Estimates, from a fitted model

For each compound: ML-estimated static permittivity; ML-estimated bulk modulus K [gigapascals]; ML-estimated fusion temperature [K]; ML-estimated thermal conductivity [W/(m K)]; ML-estimated band gap [eV]
Ca₂MgZr₂O₇ is 25 150 2300 2.44 5.3
AgCl0.1Br0.9 is 12 40 690 0.57 2.6
tetragonal Y₀.₈Bi₀.₂AsO₄ [I4₁/amd] is 13 130 1600 4.23 4.5
silver monohydride (AgH) is 17 55 700 3.47 2.0
sodium tetratitanate (Na₂Ti₄O₉) is 22 110 1600 3.09 3.4
tetragonal LiYbCrWO₈ [I4₁/a] is 13 110 1400 2.94 3.1
CuFe₅LaO₁₀ is 20 170 1600 4.36 1.7
PbTi0.57Hf0.43O3 is 390 100 1500 1.84 3.6
Sr₅Ta₃SbO₁₅ is 26 130 2100 1.53 4.3
Cu₂Te₂I₂O₅ is 11 30 840 1.02 2.3
K₃Pd₂Cl₇ is 5.7 15 690 1.19 1.7
NbCdBr₇ is 9 15 650 0.75 2.2
LaAlTe₃ is 17 40 1300 0.75 1.1
CaSiOS₂ is 9 46 1300 2.38 4.8
Si₂.₇Ge₀.₃NiP₄ is 18 100 1300 8.1 0.9
EuTaPb₂O₆ is 77 110 1700 1.75 2.9
BeCl₅Y is 5.5 19 700 1.43 6.8
SrPt0.62Ti0.38O3 is 32 160 2000 3.57 2.0
Ba2YbCe0.018Ta0.08Nb0.92O6.04 is 34 140 2500 2.92 3.9
NaZn₀.₂₇Sn₁.₇₃O₄ is 11 130 1600 4.22 3.7
Al0.96Ga0.04N is 9 210 2600 49.1 5.9
PrH6C5O7 is 5.5 28 620 1.99 4.8
La2NiIrO6 is 19 170 1900 3.05 0.40
BaIn₂Si₃Se₁₀ is 12 31 1200 0.61 2.3